Predictions of a model fitted to DFT for possibly hypothetical materials (not simulated directly).

We ran ML-r2SCAN+U on MnZr2O6 (C2/m, #12) (temp. 300 K) and found that its kL (no isotope scattering) is 10.9 W/mK.

When a (30-4) slab of K2Ac2Hf3O10 (P2_1, #4) (from the bulk band edges) is calculated with ML-DFT-HSE06, the IP is 5.94 eV.

When RaTiOF4 (Pbcn, #60) is calculated with ML-DFT-HSE06, the ε∞ is 2.81.

When an Al substitutional on Si (Al_Si) in Cu2BeSiSe4 (I-42m, #121) (at the defect's most favorable μ limit) is calculated with ML-r2SCAN+rVV10 with HSE06 band edges (remark: further charges may be stable), the defect formation energy with EF halfway between the VBM and CBM is -0.23 eV.

When Sc5Mn5GaSi3B2 (I4/mcm, #140) is calculated with ML-DFT-r2SCAN, the average linear thermal expansion coefficient at 300 K is 10.6 ×10⁻⁶ K⁻¹.

When the CaAg/InGaAs2(110) interface is calculated with ML-DFT-r2SCAN, the interfacial energy γ is -1.10 J/m².

We ran ML-DFT-r2SCAN on HfPb on an a-SiO2 substrate (remark: a learned potential made the glass) and found that its work per unit area to separate the interface without relaxation is 0.21 J/m².

When a (110) slab of SrAg2Te2 (Pnma, #62) is calculated with ML-r2SCAN+rVV10, the surface energy is 0.56 J/m².